Machine-learned estimates follow: all values approximate what the named method would give, and none is a calculation or measurement. Some random noise has been added.

In this work, the complex binding energy for neutral pair from neutral constituents (> 0 is attractive) for a N vacancy adjacent to a W interstitial in wurtzite aluminum nitride at the ML-predicted HSE06 level is 3.8 eV.
This section concerns the Ta–Cl complex (Ta(In)–Cl(P)) in zinc-blende indium phosphide, whose binding energy (positive if they attract) (between neutral defects) in ML-predicted HSE06 is 0.2 eV.
If ML-predicted r2SCAN is used for In(101) in contact with ZrSi2(001) across an interface containing an amount of N equivalent to 1.36 ML (remark: not checked against measurements), the resulting interfacial work of separation (both surfaces relaxed, impurity retained by the one that binds it more strongly) is 0.7 J m-2.
For a pair made of a substitutional Al dopant and a substitutional Ba dopant (Al_Ge–Ba_Ge) in α-germanium, the ML-predicted HSE06 binding energy (positive if they attract) (between neutral defects) is 0.9 eV.
This section concerns La(111)/Ti2N(101) with 10.5 N atoms per square nanometre between film and substrate (remark: this method has passed no lab check, and failed one on pairs that react), whose interfacial work of separation in ML-predicted r2SCAN+rVV10 is about 3.1 J m-2.
